# Properties predicted by machine learning for real and hypothetical materials

vanadium pentabromide (VBr5) (P-1)
functional: ML-r2SCAN+rVV10
valence-band hole effective mass: 2.2 mₑ

amorphous La83Ga17 oxide
functional: ML-r2SCAN+rVV10
remark: a learned potential made the glass
mass density: 6.1 g/cc

InAs–InP0.6875Sb0.3125 heterointerface, pseudomorphic on GaSb(110)
functional: ML-HSE06 + spin-orbit coupling
remark: this method failed a lab check
hole barrier from InAs into InP0.6875Sb0.3125: -0.1 eV

β-AlGaO3–β-Ga2O3 heterointerface, pseudomorphic on β-Al0.5Ga1.5O3(001)
functional: an ML model of a dielectric-dependent hybrid + spin-orbit coupling
remark: this method failed a lab check
electron barrier from β-AlGaO3 into β-Ga2O3: -0.9 eV

Au2 Pr2 Sn3 (Cmcm)
functional: ML-r2SCAN
room-temperature resistivity: 64 micro-ohm cm

N9 P4 (Pca21), C incorporated on the N sublattice
functional: ML-DD-RSH-CAM
remark: further charges may be stable
acceptor level (0/1-) above Ev: 2.2 eV

magnesium fluoroborate (Mg(BF4)2) (P-3m1)
functional: ML-r2SCAN+rVV10
average electron effective mass: 0.7 mₑ

In0.48Ge0.23Zn0.2Si0.09O1.56 glass
functional: ML-r2SCAN
remark: a learned potential made the glass
static k value: 13